# ML estimates for materials that may not exist

Within an ML model of a learned potential, GeSiTeSe glass (atomic ratio Ge:Si:Te:Se = 4:17:57:22) is found to have a mass density ρm of 4.54 g/cc.
W5CdB18 (P3m1) was studied in ML-PBEsol, where its B0 equals 253 GPa.
Within ML-r²SCAN, non-crystalline FeHfB (atomic ratio Fe:Hf:B = 61:15:24) (remark: a learned potential made the glass; the modulus is about 15% above a fully relaxed glass's) is found to have a Young's modulus of 165 GPa.
Zn2ZrHf (P-3m1) was studied in ML-r²SCAN, quasi-harmonic to first order, where its r²SCAN orientation-averaged coefficient of linear thermal expansion at room temperature equals 10.3 ppm/K.